Estimated by a model fitted to DFT

ML-r2SCAN+rVV10 gives PbI2(0001) [P63mc] deposited on AgLaOS(001) [P4/nmm] a separation work of 0.45 J m-2.

ML-r2SCAN+rVV10 gives W5Si3(100) [I4/mcm] deposited on HfN(100) [Fm-3m] a separation work of 2.03 J m-2.

ML-r2SCAN+rVV10 gives Be(0001) [P63/mmc] deposited on ZnO(0001)A [P63mc] (remark: this method failed a lab check: work of separation) a separation work of 2.56 J m-2.

ML-r2SCAN+rVV10 predicts that YSi2(11-20) [P6/mmm] deposited on Ta2GaC(0001) [P63/mmc] has a separation work of 3.4 J m-2.

ML-r2SCAN+rVV10 gives R3m GeTe(11-20) on P21 Te2O5(001) a separation work of 0.6 J m-2.

ML-r2SCAN+rVV10 predicts that TaB2(10-12) [P6/mmm] deposited on TiO2(100) [P42/mnm] (remark: this method failed a lab check: work of separation) has a separation work of 1.93 J m-2.

ML-r2SCAN+rVV10 predicts that TaMoN(001) [P4/nmm] deposited on Bi2O2Te(101) [I4/mmm] (remark: this method failed a lab check: work of separation) has a separation work of 0.91 J m-2.

ML-r2SCAN+rVV10 predicts that AlB2(0001) [P6/mmm] deposited on LaBO3(101) [Pnma] (remark: this method failed a lab check: work of separation) has a separation work of 0.84 J m-2.